Estimates for ideal, clean interfaces

Q: What does surrogate r2SCAN+rVV10 give for R-3m Sb(0001) on Im-3m Li(110)?
A: The work of separation is 1.06 J/m².